Formula; Space group; Case; Functional; Remark; Result
non-crystalline Na0.31Al0.29Sn0.2Si0.2O1.39; -; -; ML-r²SCAN+rVV10; a learned potential made the glass; dens. 3.51 g/cm³
WSi2 (110)–1L-ZrNCl interface; -; -; ML-r²SCAN+rVV10 with HSE06 band edges; this method failed a lab check; Schottky barrier to the conduction band 0.14 eV
Ta5V7O30; P3m1; -; ML-r²SCAN+rVV10; -; shear modulus 37.6 GPa
a-Ti0.8Si0.2O2 in contact with 1L-WS2; -; -; ML-r²SCAN with hybrid band edges; "a learned potential made the glass; this method failed a lab check"; band offset CBM(insulator) − CBM(semiconductor) 0.27 eV
amorphous S-Te-In (25 at.% Te and 22 at.% In, balance S); -; -; ML-r²SCAN with HSE06's shift; "a learned potential made the glass; this method failed a lab check"; predicted Tauc gap 1.07 eV
MgRuSe4; Pna21; Mg vacancy, in the growth that favours it most; ML-r²SCAN with HSE06 band edges; further charges may be stable; E_form (EF at midgap) 0.55 eV
Y2Ga8Ni3Sn2Pd2Au3; C2; -; ML-r2SCAN; -; shear modulus 41.1 GPa
hexagonal WC (10-10) on cubic Rh2P (111); -; -; ML-r²SCAN+rVV10; this method failed a lab check; work per unit area to separate the interface into two free surfaces 3.46 J m-2
Ni15Zn4Sb; P4/mmm; (103) surface; ML-r2SCAN; -; electron work function 4.61 eV
Cd3Zr on amorphous HfSiO4; -; -; ML-r2SCAN; "a learned potential made the glass; this method failed a lab check"; effective workfunction Φ_eff 3.89 eV
tetragonal BaO2 (001) covered by cubic LaNi2 (111); -; -; ML-r²SCAN+rVV10 with HSE06 band edges; this method failed a lab check; Schottky barrier to the conduction band 0.82 eV
Sn2Cr2O7; Fd-3m; -; ML-r²SCANh; -; static dielectric constant κ 15.3
HfO2; P21/c; N on O's site; ML-r2SCAN; further charges may be stable; acceptor ionization energy (0/1-) 2.03 eV
cubic Ca2Ta2O7 (100)/TiO2 (001) (P42/nmc); -; -; ML-r²SCAN+rVV10 with HSE06 band edges; -; band offset VBM(film) − VBM(substrate) 1.88 eV
Al host with Tc solute at T = 750 K; -; -; ML-r2SCAN; -; ΔG_seg (bulk → GB) -0.27 eV
InGa3As4; P-43m; Si on As's site; ML-HSE06; further charges may be stable; acceptor ionization energy (0/1-) 0.03 eV
Mn2TiSr3O9; C2; -; ML-r²SCAN+U and HSE06; -; static dielectric constant κ 58.1
IrSi on a F-terminated diamond (110) substrate; -; -; ML-r²SCAN with HSE06 band edges; this method failed a lab check; Schottky barrier to the conduction band 1.19 eV
Ac3YRb4O8; Cm; -; ML-r²SCANh; without LO-TO splitting; maximum zone-center phonon frequency (no LO-TO splitting) 483 cm^-1
Ge53Se; F-43m; -; ML-r²SCANh; -; predicted energy band gap 0.58 eV
TaTlS3; Pnma; H interstitial; ML-DD-RSH-CAM; further charges may be stable; transition level ε(1+/0) measured from the VBM 1.13 eV
non-crystalline Ge0.49Te0.33S0.18; -; -; ML-r²SCAN+rVV10; a learned potential made the glass; E_form -0.01 eV atom⁻¹
bilayer SiB2S4; -; -; ML-r²SCAN+rVV10; this method failed a lab check; energy per unit area required to separate the layers 0.282 J m-2
AgAl2Se3F; P21/m; -; ML-r2SCAN; -; effective mass (holes) 0.78 m_e